| formula | functional | remark | electron injection barrier [eV] |
|---|---|---|---|
| a-HfBeO3/ML WSe2 gate stack | ML-r²SCAN with hybrid band edges | a learned potential made the glass; this method failed a lab check | 2.06 |